{"compound": "monoclinic Cr7RhN16", "space_group": "C2, no. 5", "method": "ML-r2SCAN", "valence-band hole effective mass [m₀]": 2.12}
{"compound": "monoclinic Ba2ErPt7Br7Cl28", "space_group": "P21, no. 4", "method": "ML-r²SCAN+rVV10", "valence-band hole effective mass [m₀]": 8.2}
{"compound": "monoclinic K4Sr2UPaSe8", "space_group": "P2/m, no. 10", "method": "ML-r²SCAN+rVV10", "valence-band hole effective mass [m₀]": 15.6}
{"compound": "triclinic Cr4In8Se9S6", "space_group": "P-1, no. 2", "method": "ML-r²SCAN+rVV10", "valence-band hole effective mass [m₀]": 3.09}